# Surrogate-model predictions for possibly hypothetical materials

crystal	symmetry	system	theory	result
Sc7Al8N16	P-3m1, #164	(10-12)-oriented surface	ML-r2SCAN meta-GGA	work function 4.46 eV
Al17Cr6Te29	F-43m, #216	(210)-oriented surface	ML-RPBE	work function 4.52 eV
nickel fluosilicate	R-3, #148	(01-12)-oriented surface	ML-r²SCAN+U	ionization potential 9.69 eV
film of Pnma magnesium tetraboride (001) on Immm Li2PdO2(011)	-	-	ML-r²SCAN+rVV10 with HSE06 band edges	valence offset (film less substrate) 2.51 eV